Estimates from a network trained on simulations for materials that may not exist (not calculations)

[ML-r2SCAN meta-GGA] HfTa/a-SiO₂ interface (remark: a learned potential made the glass; this method failed a lab check): effective gate work function φm,eff = 3.8 eV
[ML-r2SCAN meta-GGA] crystalline Ti₃YC₄/a-ZrO₂ interface, with 7 O/nm² at the interface (remark: a learned potential made the glass; this method failed a lab check): effective gate work function φm,eff = 3.8 eV
[ML-r2SCAN meta-GGA] largely disordered RuTa on amorphous Al2O3 (remark: a learned potential made the glass; this method failed a lab check): effective gate work function φm,eff = 4.1 eV
[ML-r2SCAN meta-GGA] Au₃Ag/a-HfSiO₄ interface (remark: a learned potential made the glass; this method failed a lab check): effective gate work function φm,eff = 4.7 eV
[ML-r2SCAN meta-GGA] crystalline TaZrC2 on amorphous Al2O3 with 4.5 O/nm² between them (remark: a learned potential made the glass; this method failed a lab check): effective gate work function φm,eff = 3.8 eV
[ML-r2SCAN meta-GGA] Au₃Zr/a-Al₂O₃ interface (remark: a learned potential made the glass; this method failed a lab check): effective gate work function φm,eff = 4.3 eV
[ML-r2SCAN meta-GGA] crystalline Hf₃NbC₄/a-HfO₂ interface, with 4.5 O/nm² at the interface (remark: a learned potential made the glass; this method failed a lab check): effective gate work function φm,eff = 3.6 eV
[ML-r2SCAN meta-GGA] crystalline Ta₃Zr/a-Al₂O₃ interface (remark: a learned potential made the glass; this method failed a lab check): effective gate work function φm,eff = 3.8 eV
[ML-r2SCAN meta-GGA] Ir₃Pt/a-Al₂O₃ interface, with 7 O/nm² at the interface (remark: a learned potential made the glass; this method failed a lab check): effective gate work function φm,eff = 6.5 eV
[ML-r2SCAN meta-GGA] Mg3Be on amorphous ZrO2 (remark: a learned potential made the glass; this method failed a lab check): effective gate work function φm,eff = 3.6 eV
[ML-r2SCAN meta-GGA] crystalline Zr3ScN4 on amorphous HfSiO4 (remark: a learned potential made the glass; this method failed a lab check): effective gate work function φm,eff = 3.7 eV
[ML-r2SCAN meta-GGA] crystalline Cu3Pd on amorphous HfO2 (remark: a learned potential made the glass; this method failed a lab check): effective gate work function φm,eff = 4.6 eV
[ML-r2SCAN meta-GGA] crystalline MoVN₂/a-ZrO₂ interface (remark: a learned potential made the glass; this method failed a lab check): effective gate work function φm,eff = 3.8 eV
[ML-r2SCAN meta-GGA] crystalline VC/a-HfO₂ interface, with 7 O/nm² at the interface (remark: a learned potential made the glass; this method failed a lab check): effective gate work function φm,eff = 4.4 eV
[ML-r2SCAN meta-GGA] largely disordered In₃Hf/a-HfO₂ interface (remark: a learned potential made the glass; this method failed a lab check): effective gate work function φm,eff = 3.8 eV
[ML-r2SCAN meta-GGA] largely disordered NiTa on amorphous Al2O3 with 2 O/nm² between them (remark: a learned potential made the glass; this method failed a lab check): effective gate work function φm,eff = 4.1 eV
[ML-r2SCAN meta-GGA] Nb₃Zr/a-Al₂O₃ interface, with 7 O/nm² at the interface (remark: a learned potential made the glass; this method failed a lab check): effective gate work function φm,eff = 4.0 eV
[ML-r2SCAN meta-GGA] Al/a-SiO₂ interface (remark: a learned potential made the glass; this method failed a lab check): effective gate work function φm,eff = 3.9 eV
[ML-r2SCAN meta-GGA] WIn/a-HfO₂ interface (remark: a learned potential made the glass; this method failed a lab check): effective gate work function φm,eff = 4.0 eV
[ML-r2SCAN meta-GGA] InPt/a-SiO₂ interface (remark: a learned potential made the glass; this method failed a lab check): effective gate work function φm,eff = 4.0 eV
[ML-r2SCAN meta-GGA] largely disordered PtTi/a-Al₂O₃ interface (remark: a learned potential made the glass; this method failed a lab check): effective gate work function φm,eff = 4.0 eV
[ML-r2SCAN meta-GGA] largely disordered HfRu/a-Al₂O₃ interface, with 2 O/nm² at the interface (remark: a learned potential made the glass; this method failed a lab check): effective gate work function φm,eff = 3.8 eV
[ML-r2SCAN meta-GGA] largely disordered Ta3Ba on amorphous Al2O3 (remark: a learned potential made the glass; this method failed a lab check): effective gate work function φm,eff = 3.2 eV
[ML-r2SCAN meta-GGA] Au₃Cr/a-ZrO₂ interface (remark: a learned potential made the glass; this method failed a lab check): effective gate work function φm,eff = 4.4 eV